Nb₃GeBi₃O₁₄ datasheet
ML-estimated Hill shear modulus (typ.): 46.7 gigapascals
Li3Ge2 datasheet
ML-estimated Hill shear modulus (typ.): 30.5 gigapascals